Properties predicted by machine learning for possibly hypothetical materials (not simulated directly):

ML-HSE06+SOC gives the Zn0.4375Cd0.5Mg0.0625S0.125Te0.875/AlAsSb (68.75% Sb) heterojunction, coherently strained to (001)-oriented GaSb (remark: this method failed a lab check) a valence band offset ΔEv (positive if lower in AlAs0.3125Sb0.6875) of -0.3 eV.
an ML model of the study of adsorption in HSE06 (starting from r2SCAN's structures) predicts that the (0001) surface of NdIn(BO3)2 in R-3 has a DFT-HSE06 adsorption energy of atomic hydrogen of 0.5 eV.